Estimated by a model fitted to DFT

CrB-type VB (101)/Rh (111) interface by ML-estimated r2SCAN+rVV10 (remark: this method has passed no lab check, and failed one on pairs that react) -> ideal work of separation (W_sep) 4.78 J/m2
P63/mmc Ru2B3(10-10) on P4/mbm Mo3B2(110) by ML-estimated r2SCAN+rVV10 -> separation work 5.56 J/m2
NaCl-type PaN (111) on top of hexagonal Mg (10-11) by ML-estimated r2SCAN+rVV10 -> separation work 2.12 J/m2
body-centered cubic Ag3PO4 (100) on top of monoclinic Li3TaO4 (001) by ML-estimated r2SCAN+rVV10 -> separation work 1.18 J/m2
Fm-3m BaF2(110) on P213 FeSi(110) by ML-estimated r2SCAN+rVV10 -> separation work 0.64 J/m2
P63/mmc Re(10-10) on Pnma YCuS2(100) by ML-estimated r2SCAN+rVV10 (remark: this method failed a lab check: work of separation) -> separation work 1.89 J/m2
I4mm BaSrTi2O6(110) [perovskite (100)] on P-3m1 BaMg2Sb2(0001) by ML-estimated r2SCAN+rVV10 -> separation work 1.38 J/m2
Co2Si-type Ni2Ge (101) on top of tetragonal Nb5Se4 (110) by ML-estimated r2SCAN+rVV10 -> separation work 1.91 J/m2
β-Li3Sb (100) on top of monoclinic Ba3P14 (010) by ML-estimated r2SCAN+rVV10 -> separation work 0.55 J/m2
tetragonal AgLaOS (001) on top of orthorhombic BaBr2 (001) by ML-estimated r2SCAN+rVV10 -> separation work 0.8 J/m2
rhombohedral KLaO2 (10-14) on top of scheelite-type CaWO4 (001) by ML-estimated r2SCAN+rVV10 -> separation work 0.78 J/m2
hexagonal Ho (0001) on top of orthorhombic RuGa2 (001) by ML-estimated r2SCAN+rVV10 (remark: this method failed a lab check: work of separation) -> separation work 3.33 J/m2
monoclinic PbTi3O7 (001) on top of orthorhombic Ca2SnO4 (010) by ML-estimated r2SCAN+rVV10 -> separation work 1.59 J/m2
cubic Pd3Sn (100) on top of orthorhombic LaOS (111) by ML-estimated r2SCAN+rVV10 (remark: this method failed a lab check: work of separation) -> separation work 1.48 J/m2
Fm-3m Cu(111) on Fd-3m LaPt2(100) by ML-estimated r2SCAN+rVV10 -> separation work 2.82 J/m2
Fm-3m MgO(100) on P63/mmc CaIn2P2(10-10) by ML-estimated r2SCAN+rVV10 -> separation work 0.38 J/m2